crystal	method	remark	ideal work of separation (W_sep) [J/m²]
trigonal Ge2As2Te5(0001) on cubic TiW(110) [bcc (110)], lattice match 2	ML-r²SCAN+rVV10	this method failed a lab check	2.30
W(110) [Im-3m] on cubic HoTl(100)	ML-r²SCAN+rVV10	this method failed a lab check	3.59
cubic Li2Se(111) on orthorhombic ScAlN2(010) [wurtzite (10-10)]	ML-r²SCAN+rVV10	this method failed a lab check	1.16
cubic BaNbO3(100) on cubic CdSe(110)	ML-r²SCAN+rVV10	this method failed a lab check	0.85
tetragonal ZnAl2Se4(001) on monoclinic Ga2Se3(010)	ML-r²SCAN+rVV10	this method failed a lab check	0.90
cubic Ag(111) on tetragonal Ag4SiO4(101)	ML-r²SCAN+rVV10	this method failed a lab check	1.55
cubic BaO(100) on hexagonal NaO(10-10)	ML-r²SCAN+rVV10	this method failed a lab check	0.80
cubic LaMg(111) on cubic CuI(110)	ML-r²SCAN+rVV10	this method failed a lab check	1.69